At the ML-HSE06 level, the (111) surface of La3V2In3O14 (Cmcm) (from the bulk band edges) shows an ionization energy of 7.17 eV.
At the ML-r2SCAN+rVV10 level, a (010) slab of NaS3 (P2_12_12) (from the bulk band edges) shows an ionization energy of 5.34 eV.